# Estimates from a network trained on simulations for possibly hypothetical materials

Task: estimate the ML-HSE06 result for Cu at the Be position in beryllium telluride (P6$_{3}$mc) (remark: further charges may be stable).
Answer: (0/-1) thermodynamic transition level above the valence band edge 0.28 eV

Task: estimate the ML-r²SCAN result for O dissolved in Ir at 550 K.
Answer: intergranular segregation free energy -1.41 eV

Q: What does ML-r²SCAN give for the Ni$_{3}$Pt$_{4}$ (011) surface (Immm)?
A: The WF is 4.90 eV.

Task: estimate the ML-r²SCAN result for Cu$_{3}$Ta/a-HfO$_{2}$, with 2 interfacial O atoms per nm² (remark: a learned potential made the glass; this method failed a lab check).
Answer: effective workfunction Φ$_{eff}$ 4.27 eV

Q: What does ML-r²SCAN give for BaHfNi10S9 (Cmcm)?
A: The heat of formation is -0.77 eV per atom.

Q: What does ML-r²SCAN give for YSi/CdSe (000$\bar{1}$)?
A: The interfacial energy σ is -1.38 J m-2.

Q: What does ML-r2SCAN+rVV10 give for the Cd$_{2}$Al$_{4}$Cr$_{3}$Se$_{12}$ (001) surface (C2/m)?
A: The WF is 4.58 eV.

Q: What does ML-r²SCAN give for Ti at infinite dilution in metallic silver (P6$_{3}$/mmc)?
A: The solution energy relative to the elemental solute is 0.63 eV.

Task: estimate the ML-r2SCAN+rVV10 result for the (0001) surface of La5SbTe6 (P-3m1).
Answer: ionisation energy 5.80 eV

Task: estimate the ML-r²SCAN result for N at infinite dilution in A15 wolfram.
Answer: solution energy relative to the elemental solute 1.70 eV

Task: estimate the ML model of the study of adsorption in HSE06 (starting from r2SCAN's structures) result for the LaAl$_{2}$B$_{2}$ (111) surface (Fddd).
Answer: energy of hydrogen adsorption with the Heyd–Scuseria–Ernzerhof (HSE06) functional -0.81 eV

Q: What does ML-r2SCAN+rVV10 with HSE06 band edges give for I4/m Ta4N5(001) on P6222 CrSi2(10-10) (remark: this method failed a lab check)?
A: The Schottky barrier height for electrons is 1.08 eV.

Q: What does ML-r2SCAN+rVV10 give for P$\bar{3}$m1 ZrTe$_{2}$ (0001) on a P4mm BaTiO$_{3}$ (110) substrate (remark: this method failed a lab check)?
A: The ideal work of separation is 0.32 J m-2.

Task: estimate the ML-r²SCAN result for TmMoO$_{4}$Br (C2/m).
Answer: electron effective mass 1.55 m₀

Q: What does ML-r2SCAN+rVV10 with HSE06 band edges give for a Se vacancy in stannite Ag$_{2}$CdSnSe$_{4}$ (in the growth limit that most favours this defect) (remark: further charges may be stable)?
A: The energy of defect formation with the Fermi level at the gap centre is 1.57 eV.

Task: estimate the ML-r2SCAN with HSE06's shift result for glassy Al$_{21.8}$Si$_{11.3}$Zr$_{3.1}$B$_{2.7}$O$_{51.9}$N$_{9.2}$ (remark: a learned potential made the glass; this method failed a lab check).
Answer: estimated Tauc band gap 4.94 eV

Q: What does ML-HSE06 give for amorphous Si26Ge7S67 (remark: a learned potential made the glass)?
A: The estimated bandgap without tail states is 3.51 eV.

Q: What does an ML model of a dielectric-dependent hybrid with spin–orbit coupling give for the YScO$_{3}$/PbHfO$_{3}$ heterojunction on a (001) PbHf$_{0.25}$Ti$_{0.75}$O$_{3}$ substrate (remark: this method failed a lab check)?
A: The valence band discontinuity ΔE$_{v}$ (positive if higher in the first layer) is -0.76 eV.

Task: estimate the ML-r²SCAN result for a neutral Zn vacancy in Zn$_{23}$C$_{6}$ (Fm$\bar{3}$m) (Zn-rich).
Answer: ΔE$_{f}$ -0.15 eV

Q: What does ML-r2SCAN with hybrid band edges give for the a-P$_{0.9}$Ta$_{0.1}$O$_{2.5}$/InP interface (remark: a learned potential made the glass; this method failed a lab check)?
A: The conduction-edge offset (insulator relative to the semiconductor) is 4.27 eV.

Task: estimate the ML-HSE06 result for sodium zirconium oxide (C2/m).
Answer: high-frequency relative permittivity 3.23

Task: estimate the ML-RPBE result for the Sc$_{2}$N (10$\bar{1}$2) surface (P6$_{3}$mc).
Answer: adsorption energy of atomic oxygen at the GGA-RPBE level -3.73 eV

Q: What does ML-r²SCAN give for NiSi on AlN(0001)?
A: The interfacial energy σ is 2.16 J m-2.

Task: estimate the ML-r2SCAN+rVV10 result for the (001) surface of FrIn2GaP2Te2 (I-4m2).
Answer: ionisation energy 1.85 eV

Task: estimate the ML-HSE06 with spin–orbit coupling result for the In$_{0.25}$Al$_{0.0625}$Ga$_{0.6875}$As$_{0.5}$P$_{0.5}$/In$_{0.625}$Ga$_{0.375}$As$_{0.25}$P$_{0.75}$ heterojunction on a (001) GaAs substrate (remark: this method failed a lab check).
Answer: valence band discontinuity ΔE$_{v}$ (positive if higher in the first layer) 0.00 eV

Task: estimate the ML-r2SCAN with HSE06's shift result for glassy tantalum-germanium-selenium (34 at.% Ta, 30 at.% Ge and 36 at.% Se) (remark: a learned potential made the glass; this method failed a lab check).
Answer: estimated Tauc band gap 1.89 eV

Task: estimate the ML model of a dielectric-dependent hybrid with spin–orbit coupling result for the β-Ga$_{2}$O$_{3}$/β-Al$_{0.5}$In$_{0.5}$GaO$_{3}$ heterojunction on a (001) β-Al$_{0.5}$In$_{0.25}$Ga$_{1.25}$O$_{3}$ substrate (remark: this method failed a lab check).
Answer: valence band discontinuity ΔE$_{v}$ (positive if higher in the first layer) -0.20 eV

Task: estimate the ML-r2SCAN+U result for KCuPtF$_{6}$ (Pnma).
Answer: B$_{0}$ 42.8 GPa

Q: What does ML-r2SCAN+rVV10 with HSE06 band edges give for a Pb (111) contact to monolayer BiOCl (remark: this method failed a lab check)?
A: The Schottky barrier height for electrons is -0.34 eV.

Q: What does ML-r2SCAN+rVV10 give for GaAs$_{3}$P$_{10}$ (P31m)?
A: The elastic shear modulus is 20.6 GPa.

Task: estimate the ML-r2SCAN+rVV10 result for monolayer MoSi2N4 on ZrTe2.
Answer: unrelaxed work of adhesion 0.28 J m-2

Q: What does ML-r²SCAN give for CaAl$_{2}$RuSe$_{6}$ (P42$_{1}$2)?
A: The hole mass is 2.31 m₀.